crystal & symmetry & system & method & remark & result \\
\hline
LaPd$_{3}$Ag$_{2}$(100) surface & Cmmm, No. 65 & - & ML-r2SCAN & - & workfunction 3.98 eV \\
Mg3Mn8CdCuSn3S16 & P1 & Mg vacancy & ML-r2SCAN with HSE06 band edges & further charges may be stable & acceptor ionization energy (0/-) 0.45 eV \\
a-La$_{2}$O$_{3}$-SiO$_{2}$-ZrO$_{2}$ (molar ratio 78.6:16.1:5.4) & - & - & ML-r2SCAN+rVV10 & a learned potential made the glass & tensile modulus 79 GPa \\
InAlAs (In fraction 0.25)–AlAsSb (Sb fraction 0.375) heterointerface, strained to GaAs$_{0.9375}$Sb$_{0.0625}$ (001) & - & - & ML-HSE06 + spin-orbit coupling & this method failed a lab check & E$_{v}$(In$_{0.25}$Al$_{0.75}$As) - E$_{v}$(AlAs$_{0.625}$Sb$_{0.375}$) -0.46 eV \\